{"compound": "Mg6Na4AsSF19", "space_group": "P-1", "system": "at 300 K", "method": "ML-r2SCAN+rVV10", "wavenumber below which vibrational modes carry 50% of the heat current [cm^-1]": 57}
{"compound": "Pd5Cu", "space_group": "Cmmm", "method": "ML-r²SCAN", "interband contribution to ε2 at 1 eV": 43}
{"compound": "CdSe/AlSb heterojunction (substrate: GaSb(001))", "method": "ML-HSE06 with spin–orbit coupling", "predicted energy gap of CdSe [eV]": 1.3}
{"compound": "GaCu2Sc", "space_group": "Fm-3m", "method": "ML-r²SCAN", "F_vib(1000 K) [meV per atom]": -413}